Surrogate-model predictions

wurtzite GaN (P63mc), Be interstitial adjacent to O on the N sublattice by ML-predicted HSE06 -> charge-conserving binding energy for O_N(+1) + Be_i(+2) + 2 e⁻ → O_N–Be_i(+1) 0.04 eV
CuAu-I ordered InGaAs2, complex of Na substituting for Ga and a Re_Ga substitution, an ordered alloy by ML-HSE06 -> binding energy at E_F = the conduction band's bottom 0.46 eV
AlN (P63mc), 0 state of the interstitial Ti atom, wurtzite by ML-estimated r2SCAN -> hopping barrier for long-range diffusion 2.1 eV
zinc-blende ZnSe, Mo_Zn-H_i pair by ML-HSE06 -> binding energy (positive if they attract) (Mo_Zn(+1) + H_i(-1) → Mo_Zn–H_i(0)) 1.12 eV